Values estimated by a neural network for real and hypothetical materials (not first-principles results)

Crystal & Symmetry & System & Method & Anharmonic phonon line width in % of frequency (heat-capacity-weighted average) \\
\hline
In$_2$Sn$_3$Te$_5$S & Pnma & for T = 300 K & ML-r2SCAN+rVV10 & 4.31 \\
SrBeBiH & P63mc & at 300 K & ML-DFT (r2SCAN) & 1.23 \\
TlGdTi$_2$O$_6$ & Pmc2$_1$ & for T = 300 K & ML-DFT (r2SCAN) & 4.31 \\
K$_2$SnAs$_2$ & Ibam & for T = 300 K & ML-r2SCAN+rVV10 & 3.99 \\